Surrogate-model predictions

compound, symmetry, case, theory, remark, transition level below conduction band (+6/+4) [eV]
wurtzite GaN, P63mc, Ga_N-Be_i pair, ML-estimated HSE06, shallow levels aren't counted, 3.04